Estimates, from a fitted model

For each compound: ML-estimated band gap [electronvolts]; ML-estimated heat of formation [eV/atom]; ML-estimated optical dielectric constant; ML-estimated highest phonon frequency [meV]; ML-estimated thermal conductivity [W/(m K)]
SnNi2ZnSe4, 0.69 -0.45 14 30.1 1.4
NaDy0.8Tb0.2O2, 5.64 -3.10 3.4 66.7 3.0
Na0.8Li0.2CrF6, 2.09 -2.56 2.4 89.1 1.7
Cr2BaK2O8, 2.70 -2.29 3.5 115 1.8
YLaS3, 2.29 -2.42 6.7 41.7 1.6
Co0.08Pd0.2475Pt0.7425S2, 0.84 -0.34 15 46.7 21
BeAl1.2Fe0.8O4, 2.66 -2.82 3.6 113 10
Cl6KRb2Sc, 5.34 -2.38 2.6 40.7 1.0